Properties predicted by machine learning for possibly hypothetical materials.

ML-r2SCAN+rVV10 with HSE06 band edges predicts that monolayer PbI2 on VS2 (remark: this method failed a lab check) has a φ_Bn of 1.37 eV.
ML-r2SCAN+rVV10 with HSE06 band edges predicts that monolayer ZrS3 on a Bi(01-12) electrode (remark: this method failed a lab check) has a φ_Bn of 0.11 eV.
ML-r2SCAN+rVV10 with HSE06 band edges predicts that monolayer ZrNCl on a Pt(111) electrode (remark: this method failed a lab check) has a φ_Bn of 0.64 eV.
ML-r2SCAN+rVV10 with HSE06 band edges gives monolayer ZrNCl on a Fe(110) electrode (remark: this method failed a lab check) a φ_Bn of 0.07 eV.
ML-r2SCAN+rVV10 with HSE06 band edges predicts that monolayer Bi2Te3 on a CoSi2(111) electrode (remark: this method failed a lab check) has a φ_Bn of -0.57 eV.
ML-r2SCAN+rVV10 with HSE06 band edges gives monolayer Bi2Se3 on a Zr(0001) electrode (remark: this method failed a lab check) a φ_Bn of -0.47 eV.
ML-r2SCAN+rVV10 with HSE06 band edges gives monolayer WSi2N4 on a VN(100) electrode (remark: this method failed a lab check) a φ_Bn of 0.68 eV.
ML-r2SCAN+rVV10 with HSE06 band edges gives monolayer SnSe on ZrSiTe (remark: this method failed a lab check) a φ_Bn of 1.42 eV.
ML-r2SCAN+rVV10 with HSE06 band edges predicts that monolayer GaS on a ZrSiTe electrode (remark: this method failed a lab check) has a φ_Bn of 1.33 eV.
ML-r2SCAN+rVV10 with HSE06 band edges predicts that monolayer Sb2Te3 on NiTe2 (remark: this method failed a lab check) has a φ_Bn of 0.04 eV.
ML-r2SCAN+rVV10 with HSE06 band edges predicts that monolayer MoSe2 on Mg(0001) (remark: this method failed a lab check) has a φ_Bn of 0.54 eV.
ML-r2SCAN+rVV10 with HSE06 band edges gives monolayer MoSe2 on a ZrTe2 electrode (remark: this method failed a lab check) a φ_Bn of 1.16 eV.
ML-r2SCAN+rVV10 with HSE06 band edges predicts that monolayer Bi2Se3 on a NbC(100) electrode (remark: this method failed a lab check) has a φ_Bn of -0.89 eV.
ML-r2SCAN+rVV10 with HSE06 band edges gives monolayer h-BN on TaS2 (remark: this method failed a lab check) a φ_Bn of 3.99 eV.
ML-r2SCAN+rVV10 with HSE06 band edges predicts that monolayer SnO on Ti2CCl2 (remark: this method failed a lab check) has a φ_Bn of 2.63 eV.
ML-r2SCAN+rVV10 with HSE06 band edges gives monolayer ZrSe3 on a Nb2CS2 electrode (remark: this method failed a lab check) a φ_Bn of 0.94 eV.